ML estimates (not first-principles results)

Calculations on Zn3Al2Se6 (R3) with ML-r2SCAN meta-GGA yield a low-frequency dielectric constant of 8.7.
Calculations on NaCoRhF6 (P312) with ML-r²SCAN+U and HSE06 yield a low-frequency dielectric constant of 4.80.